Values estimated by a neural network.

interface between Hf5Ga3 and GaN(10-10) / ML-r²SCAN / energy per unit interface area: 0.1 J m⁻²
interface between Pb and AlSb(001) / ML-r²SCAN / energy per unit interface area: 0.5 J m⁻²
CaMg2 on CdZnTe2(001) / ML-r²SCAN / energy per unit interface area: -1.5 J m⁻²
PtPb4 on F-terminated diamond(111) / ML-r²SCAN / energy per unit interface area: -5.0 J m⁻²
HfOs on AlSb(001) / ML-r²SCAN / energy per unit interface area: 1.0 J m⁻²
interface between NiZn and AlGaSb2(110) / ML-r²SCAN / energy per unit interface area: 0.7 J m⁻²
interface between AgZn and AlGaAs2(001) / ML-r²SCAN / energy per unit interface area: 0.8 J m⁻²
interface between TaSn2 and InGaP2(110) / ML-r²SCAN / energy per unit interface area: 0.8 J m⁻²